Output of a DFT surrogate for known or invented materials (not calculations)

ZnSnF₆ (01-12)/Ca₃Ti₂O₇ (100) heterointerface | ML-r2SCAN+rVV10 with HSE06 band edges | valence band offset Ev(ZnSnF₆) − Ev(Ca₃Ti₂O₇): -4.50 eV
NiCr₃₀CaO₄₈ (R3) | ML-r2SCAN+U | E_f: -2.29 eV per atom